Estimated by a model fitted to DFT

orthorhombic Sb2Se3 (100) with a mullite-type Bi2Al4O9 (100) overlayer | estimated r2SCAN+rVV10 | work of separation W_sep: 0.34 J/m^2
TiSi2 (021) (Cmcm) with a hexagonal Hf (10-10) overlayer | estimated r2SCAN+rVV10 | work of separation W_sep: 3.81 J/m^2
I41md TaAs(001) on P213 PtAl(100) | estimated r2SCAN+rVV10 | work of separation W_sep: 4.15 J/m^2
C2/m Pt3Si(11-1) on Pm-3m TaIr3(111) | estimated r2SCAN+rVV10 | work of separation W_sep: 4.8 J/m^2
tetragonal CoPt (101) with a tetragonal ZrAl3 (101) overlayer | estimated r2SCAN+rVV10 | work of separation W_sep: 3.65 J/m^2
P-31c Ti6O(0001) on Pm-3m TiRu(110) | estimated r2SCAN+rVV10 | work of separation W_sep: 4.83 J/m^2
Mn5Si3-type Y5Si3 (10-10) with a hexagonal Ta2GaC (0001) overlayer | estimated r2SCAN+rVV10 | work of separation W_sep: 3.78 J/m^2
rock-salt NbN (100) with a tetragonal NbTe4 (100) overlayer | estimated r2SCAN+rVV10 | work of separation W_sep: 0.94 J/m^2
Pbcn Mo2C(101) on P3121 IrGe4(0001) | estimated r2SCAN+rVV10 | work of separation W_sep: 3.4 J/m^2
orthorhombic ZrSi (111) with a cubic YB12 (100) overlayer | estimated r2SCAN+rVV10 | work of separation W_sep: 3.2 J/m^2
molybdenum disilicide-structured WSi2 (001) with a Ca (111) overlayer | estimated r2SCAN+rVV10 (remark: this method has passed no lab check, and failed one on pairs that react) | work of separation W_sep: 2.82 J/m^2
P42/mmc PtS(101) on P4/mmm K2PtCl4(201) | estimated r2SCAN+rVV10 | work of separation W_sep: 0.49 J/m^2